Surrogate-model predictions

Crystal	Method	Remark	Result
MgSe₂(100) deposited on Cu₂CdSnTe₄(001)	ML-r2SCAN+rVV10	-	work of separation per unit area 0.56 J/m2
AgMg(110) on HfSi2(111) (C49 structure)	ML-r2SCAN+rVV10	this method has passed no lab check, and failed one on pairs that react	interface separation energy 1.99 J/m2
BaAg₂(011) deposited on tetragonal HfO₂(001)	ML-r2SCAN+rVV10	this method failed a lab check: work of separation	work of separation per unit area 0.93 J/m2
NbSi₂(101̄0) deposited on Zr₅Te₄(100)	ML-r2SCAN+rVV10	-	work of separation per unit area 1.25 J/m2
TiH₂(112) deposited on TiN(100)	ML-r2SCAN+rVV10	-	work of separation per unit area 2.68 J/m2
BaAu₂P₄(001) deposited on Ar(111)	ML-r2SCAN+rVV10	-	work of separation per unit area 0.17 J/m2
P-3m1 PdTe2(0001) on Fm-3m PtSn2(111)	ML-r2SCAN+rVV10	-	work of separation per unit area 0.73 J/m2
VNi₃(112) deposited on RbI(110)	ML-r2SCAN+rVV10	this method failed a lab check: work of separation	work of separation per unit area 0.64 J/m2
Fm-3m PbS(100) on R-3m SrNiF6(11-20)	ML-r2SCAN+rVV10	-	work of separation per unit area 0.97 J/m2
WC(112̄0) deposited on CuAl₂(101)	ML-r2SCAN+rVV10	-	work of separation per unit area 3.63 J/m2
RhTe(101̄0) deposited on CaAg(001)	ML-r2SCAN+rVV10	-	work of separation per unit area 1.68 J/m2
Hf₂Si(211) deposited on tetragonal PbTiO₃(100)	ML-r2SCAN+rVV10	this method failed a lab check: work of separation	work of separation per unit area 2.19 J/m2
Co₂B(101) deposited on Ag₃Sn(100)	ML-r2SCAN+rVV10	-	work of separation per unit area 2.5 J/m2
Pm-3m LaCd(111) on P-3m1 MgBr2(0001)	ML-r2SCAN+rVV10	this method failed a lab check: work of separation	work of separation per unit area 0.44 J/m2
Cu(100) deposited on LiNbO₂(0001)	ML-r2SCAN+rVV10	this method failed a lab check: work of separation	work of separation per unit area 1 J/m2
NbO(100) deposited on In₄Se₃(010)	ML-r2SCAN+rVV10	this method failed a lab check: work of separation	work of separation per unit area 1.08 J/m2
KPrO₂(101̄4) deposited on GdGaO₃(001)	ML-r2SCAN+rVV10	-	work of separation per unit area 1.1 J/m2
AlTaO₄(010) deposited on MgWO₄(010)	ML-r2SCAN+rVV10	-	work of separation per unit area 1.86 J/m2
NiTe₂(0001) deposited on trigonal La₂O₃(0001)	ML-r2SCAN+rVV10	this method failed a lab check: work of separation	work of separation per unit area 0.53 J/m2
Pm-3m MgAu(111) on Fm-3m Ag(110)	ML-r2SCAN+rVV10	-	work of separation per unit area 2.17 J/m2
Pm-3n Cr3Si(110) on P63/mmc Pt2B(0001)	ML-r2SCAN+rVV10	-	work of separation per unit area 4.53 J/m2
NbP(101) deposited on Hf₅Ge₃(101̄1)	ML-r2SCAN+rVV10	-	work of separation per unit area 3.59 J/m2
Cmcm BaPdS2(010) on Fm-3m CaO(100)	ML-r2SCAN+rVV10	-	work of separation per unit area 0.66 J/m2
P63mc MoN(11-20) on P63/mmc Ti3Al(0001)	ML-r2SCAN+rVV10	-	work of separation per unit area 5.44 J/m2